Estimates, from a fitted model

For each compound: ML-estimated mean atomic volume [Å³]; ML-estimated Debye characteristic temperature [kelvin]; ML-estimated polycrystalline bulk modulus [GPa]
RbLaF6 = 16.45 230 31.7
Cd2Ga2N = 17.54 253 75
Sc4B2N = 14.53 585 129
PPd = 15.45 295 136
Ce3RuF3 = 19.74 241 69
BrMo2Na3O7 = 16.20 296 37.9
LiYb = 29.7 161 17.8
CoSe3Cl11 = 26.5 160 11.6
Yb2TeH2SO9 = 12.12 345 64
Bi2FeSe4 = 25.9 161 34.8
BH6ClO4 = 9.43 403 22.4
YbAl9Ru4Si6 = 15.23 484 139
P63/mmc Yb3Al7B2 = 17.21 382 90
K2H7C4F6 = 11.45 256 12.9
Y0.94Nd0.06 = 33.2 230 40.7
TlSr3Ag5 = 26.8 168 40.3
RhNi8 = 11.31 439 193
K4Al3Ge3BrO12 = 17.83 355 52
Mn0.6GeO0.4 = 14.89 352 84
FeV2O6 = 12.00 419 78
Na3LaBi2 = 30.1 203 31.9
BaSr2H3N2Cl = 18.06 264 38.5
C2/c Ga2Cu2S5 = 19.12 312 69
cubic Sm2P2O7 (Fd-3m) = 12.84 449 115
ordered LaMo0.5W1.5O6 = 13.08 360 116
Cs5B19O31 = 13.16 357 32.6
Yb2H2Se2S3O17 = 12.51 333 47.3
CuH2Pb2I2ClO2 = 21.2 152 27.0
NaV2In3O10 = 13.19 407 104
Na2Mn3Rb10S3O18 = 17.21 280 41.1
In8C3N4 = 15.77 330 112
Si5O(NbO4)6 = 12.72 554 95